Estimated by a model fitted to DFT

crystal; method; separation work [J m-2]
PrB6(111) on top of Ta2Ni(211); ML-r²SCAN+rVV10; 3.61
ThN(110) on top of Nb5Si3(101); ML-r²SCAN+rVV10; 3.16